- Au3InHf (Cmcm, No. 63), (010)-oriented surface: ML-r2SCAN work function φ 4.4 eV
- BaAg2SiO4 (I-42m): ML-r2SCAN estimated electronic band gap 1.0 eV
- Pb2AsF7 (Fmm2, No. 42): ML-r2SCAN enthalpy of formation -2.4 eV/atom
- glassy Te0.33S0.3Ge0.13Ga0.13Si0.11: ML-r2SCAN+D3 (remark: a learned potential made the glass) ΔEf -0.3 eV/atom
- K3Rh2O6 (R-3, No. 148): ML-HSE06 estimated electronic band gap 0.9 eV
- Fe6Ru2Re (R-3, No. 148), (10-11)-oriented surface: ML-r2SCAN work function φ 4.3 eV
- SnAs2O7 (P63/m, No. 176): an ML model of a calculation of effective masses (r2SCAN on HSE06's structure, without spin-orbit coupling) mean hole effective mass mh* 7 m_0
- Mg6In2Ga (C2/m), neutral Mg vacancy, Mg-rich: ML-r2SCAN energy of formation 0.4 eV
- β-In0.25Al0.75GaO3/β-Al0.75In0.5Ga0.75O3 interface, pseudomorphic on β-Al0.5Ga1.5O3(010): an ML model of a dielectric-dependent hybrid with spin–orbit coupling (remark: this method failed a lab check) conduction band offset ΔEc (positive if lower in the first layer) -0.6 eV
- MgAgSb2As2 (Pnn2, No. 34): ML-r2SCAN plasma energy 3.0 eV
- Sr2HCl2F (P-4m2, No. 115): ML-r2SCAN high-frequency relative permittivity 2.9
- glassy silicon lanthanum oxynitride (La/(Si+La) = 0.32, N/(N+O) = 0.2): an ML model of a learned potential density 3.9 g/cc
- glassy boron titanium aluminum oxynitride (Ti/(B+Ti+Al) = 0.43, Al/(B+Ti+Al) = 0.08, N/(N+O) = 0.31): ML-r2SCAN with HSE06's shift (remark: a learned potential made the glass; this method failed a lab check) estimated Tauc gap 3.4 eV
- CaCrO3 (C2, No. 5): ML-r2SCAN, quasi-harmonic to first order mean linear thermal expansion coefficient at 300 K from r2SCAN 9 ×10⁻⁶ K⁻¹
- Cs5YV2O8Te (P63/mmc): ML-r2SCAN enthalpy of formation -2.5 eV/atom
- glassy silicon scandium oxynitride (Sc/(Si+Sc) = 0.07, N/(N+O) = 0.16): an ML model of a learned potential density 2.4 g/cc
- FeB4/InAlP2(110) stack: ML-r2SCAN interfacial energy per unit area (γ_int) 1.7 J m-2
- La4In3Ag11Pd (C2/m, No. 12): ML-r2SCAN plasma energy 3.0 eV
- Hf (P63/mmc), dilute Se solute: ML-r2SCAN solution energy relative to the elemental solute -0.3 eV
- Ba2YTaO6 (I4/m, No. 87), neutral oxygen vacancy, O-rich conditions: ML-r2SCAN energy of formation 7.1 eV
- BiInTe (Pnma, No. 62): ML-r2SCAN (remark: without LO-TO splitting) ω_max(Γ) 177 cm^-1
- InGaP2(112) [P-4m2] [zincblende (110)] with a Co2MnSi(110) [Fm-3m] overlayer: ML-r2SCAN+rVV10 with HSE06 band edges (remark: this method failed a lab check) barrier height ΦBn 0.5 eV
- β-In0.25Al0.75GaO3/β-Ga1.25Al0.75O3 interface, pseudomorphic on β-Al0.25Ga1.75O3(010): an ML model of a dielectric-dependent hybrid with spin–orbit coupling (remark: this method failed a lab check) valence band offset ΔEv (positive if lower in the second layer) 0.0 eV
- glassy silicon boron oxynitride (B/(Si+B) = 0.11, N/(N+O) = 0.31): ML-r2SCAN (remark: a learned potential made the glass) low-frequency dielectric constant 4.9